Task: estimate the ML-r²SCAN+rVV10 result for Au₂SnS₃ (Cmc2₁).
Answer: elastic stiffness constant C11 41 GPa

Task: estimate the ML-r2SCAN result for Cu2GaAl2 (R-3m).
Answer: elastic stiffness constant C11 196 GPa

Task: estimate the ML-r²SCAN+rVV10 and r²SCAN result for CuMg₂GaTe₄ (I-42m).
Answer: elastic stiffness constant C11 60 GPa

Q: What does ML-r2SCAN give for SrTeON₂ (P1)?
A: The elastic stiffness constant C11 is 78 GPa.

Q: What does ML-r²SCAN+rVV10 give for SnTe₆Pd₉Pt₂ (Amm2)?
A: The elastic stiffness constant C11 is 160 GPa.

Q: What does ML-r²SCAN+U give for Gd₂YRh₁₂Au₉O₃₆ (Im-3)?
A: The elastic stiffness constant C11 is 348 GPa.

Q: What does ML-r2SCAN give for SbO(PO₄) (C2/c)?
A: The elastic stiffness constant C11 is 186 GPa.

Q: What does ML-r²SCAN+rVV10 give for C4H10Cl2MnBr2 (C2/c)?
A: The elastic stiffness constant C11 is 25 GPa.

Q: What does ML-r2SCAN give for La₂RhCuPt₄ (Amm2)?
A: The elastic stiffness constant C11 is 214 GPa.

Q: What does ML-r2SCAN give for Ca₅AgP₃RhAu₄ (Cmmm)?
A: The elastic stiffness constant C11 is 123 GPa.

Q: What does ML-r2SCAN give for Rh₂LiSi (Amm2)?
A: The elastic stiffness constant C11 is 296 GPa.

Q: What does ML-r²SCAN+U give for GaPV₄O₁₂ (C2)?
A: The elastic stiffness constant C11 is 101 GPa.

Q: What does ML-r2SCAN give for lithium monoboride (Pnma)?
A: The elastic stiffness constant C11 is 141 GPa.

Task: estimate the ML-r2SCAN result for Sc4RhIn12 (Im-3m).
Answer: elastic stiffness constant C11 118 GPa

Q: What does ML-r2SCAN give for Ba2MgPd3Ge4 (F-43m)?
A: The elastic stiffness constant C11 is 113 GPa.

Task: estimate the ML-r2SCAN result for ScLaPd₄Si₄ (P4/mmm).
Answer: elastic stiffness constant C11 214 GPa

Q: What does ML-r2SCAN give for Tm₂Fe₆Co₃Si₁₀Rh₃ (P2₁)?
A: The elastic stiffness constant C11 is 324 GPa.

Q: What does ML-r2SCAN give for RbYbS₂ (R-3m)?
A: The elastic stiffness constant C11 is 87 GPa.

Q: What does ML-r2SCAN give for ZnAg₃Ge₃ (P-4)?
A: The elastic stiffness constant C11 is 97 GPa.

Q: What does ML-r²SCAN+rVV10 give for Sr4PSe2 (Cmcm)?
A: The elastic stiffness constant C11 is 79 GPa.

Q: What does ML-r2SCAN give for K₂SnSe₃ (P-1)?
A: The elastic stiffness constant C11 is 30 GPa.

Q: What does ML-r2SCAN give for Ti₆NiSb₂ (P-62m)?
A: The elastic stiffness constant C11 is 222 GPa.

Q: What does ML-r²SCAN+rVV10 give for ordered AlSb₀.₂₅As₀.₇₅ (P4₂/mcm)?
A: The elastic stiffness constant C11 is 114 GPa.

Task: estimate the ML-r²SCAN+rVV10 result for Ti6H10N2Na2O10S2Zn (P21/c).
Answer: elastic stiffness constant C11 108 GPa

Task: estimate the ML-r²SCAN+rVV10 result for Cd₃SnSbI₄Cl (P2).
Answer: elastic stiffness constant C11 33 GPa

Q: What does ML-r2SCAN give for Nb₇Ga₃ (C2/m)?
A: The elastic stiffness constant C11 is 255 GPa.

Q: What does ML-r2SCAN give for CsNa₂Cl₃·2H₂O (C2/c)?
A: The elastic stiffness constant C11 is 32 GPa.

Q: What does ML-r2SCAN give for Co₄Al₁₁ (P-1)?
A: The elastic stiffness constant C11 is 254 GPa.

Task: estimate the ML-r2SCAN result for Ni₃TiGa₄ (R3).
Answer: elastic stiffness constant C11 246 GPa

Task: estimate the ML-r2SCAN result for W₂OsIr (Pmm2).
Answer: elastic stiffness constant C11 607 GPa

Q: What does ML-r²SCAN+rVV10 give for Y6Ir2S3Se (C2/m)?
A: The elastic stiffness constant C11 is 144 GPa.

Task: estimate the ML-r2SCAN result for Mg₄Pt₂In₅ (P2/m).
Answer: elastic stiffness constant C11 97 GPa